Neural-network predictions.

La3TaO7 in Pmmn | ML-r2SCAN | bulk modulus B 133 GPa
La-Ni-Pt-Ga compound La₂NiPtGa₆ in R-3m | ML-r2SCAN | bulk modulus B 95 GPa
Cs₂Tl₂PdSn₂Te₉ in P4/mbm | ML-r2SCAN | bulk modulus B 18.7 GPa
(N₂H₅)(H₂PO₄) in P2₁2₁2₁ | ML-r2SCAN+rVV10 | bulk modulus B 29.9 GPa
Hf2Sc3Ta6Co27 in R3m | ML-r2SCAN | bulk modulus B 194 GPa
Sc6Co2Te in Immm | ML-r2SCAN | bulk modulus B 73 GPa
Tm₆YP₃S₆ in P-31m | ML-r2SCAN | bulk modulus B 70 GPa
rubidium lanthanum plutonium oxide Rb₃La₃PuO₈ in R-3m | ML-r2SCAN+U+rVV10 | bulk modulus B 66 GPa
Ca2AlGeAs in P21/m | ML-r2SCAN | bulk modulus B 43.8 GPa
sodium niobium silver oxide NaNb₂Ag₂O₈ in I-4 | ML-r2SCAN | bulk modulus B 105 GPa
LaAg3Ga3 in P21/m | ML-r2SCAN | bulk modulus B 80 GPa
TaSi₂Ni₂Ru₃ in P4/mmm | ML-r2SCAN | bulk modulus B 267 GPa
In₂SiS in P-4m2 | ML-r2SCAN+rVV10 | bulk modulus B 57 GPa
AgGd in P63/mmc | ML-r2SCAN | bulk modulus B 62 GPa
strontium silver germanide Sr₂AgGe in Fm-3m | ML-r2SCAN | bulk modulus B 37.2 GPa
GePd6Cu in Fm-3m | ML-r2SCAN | bulk modulus B 176 GPa
titanium platinum silicide Ti₂Pt₆Si in Fm-3m | ML-r2SCAN | bulk modulus B 237 GPa
RbCrSe2 in Fd-3m | ML-r2SCAN+rVV10 | bulk modulus B 53 GPa
Ca-La-Mg compound CaLaMg in P4/nmm | ML-r2SCAN+rVV10 | bulk modulus B 25.9 GPa
Mg-Mn-Ga-Ir compound Mg₉Mn₅Ga₆Ir₁₀ in Fd-3m | ML-r2SCAN | bulk modulus B 133 GPa
platinum zinc germanide Pt₅Zn₂Ge in Pbam | ML-r2SCAN | bulk modulus B 210 GPa
Ti-Rh-Zn compound TiRh₃Zn₂ in P-3m1 | ML-r2SCAN+rVV10 | bulk modulus B 213 GPa
ScBiAs2O6 in Pca21 | ML-r2SCAN+D4 | bulk modulus B 51.5 GPa
FrRb10ScTe4P2Se8 in P21/c | ML-r2SCAN+rVV10 | bulk modulus B 16.1 GPa
RbDyW2O8 in P2/c | ML-r2SCAN | bulk modulus B 72 GPa
Ba2PuNbO6 in P21 | ML-r2SCAN+U+rVV10 | bulk modulus B 130 GPa
CdSb₂O₆ in P312 | ML-r2SCAN | bulk modulus B 138 GPa
Cs3K3Mo4O12F6 in C222 | ML-r2SCAN | bulk modulus B 23.9 GPa
thallium zirconium oxide Tl₂Zr₂O₇ in Fd-3m | ML-r2SCAN | bulk modulus B 168 GPa
Nb4B3Ge2 in I4/mmm | ML-r2SCAN | bulk modulus B 208 GPa
ordered La₃Hf₀.₅Zr₀.₅Al in C2/m | ML-r2SCAN+rVV10 | bulk modulus B 42.0 GPa
Ba-Pd-Sn compound BaPd₃Sn in I4mm | ML-r2SCAN+rVV10 | bulk modulus B 82 GPa